Estimates, from a fitted model

ML-estimated bulk modulus B [GPa]:
Ca₆Zn₄SiP₈, 62
BaIn₄Se₇ [Pc], 31.9
BiSmO₃, 84
LaSc₂Rh, 62
Ti₄Os₂O [Fd3̄m], 261
ZrCu₂, 123
Nb₄P₃ [I4/mmm], 179
LiSiSe₂H₃O₈, 38.7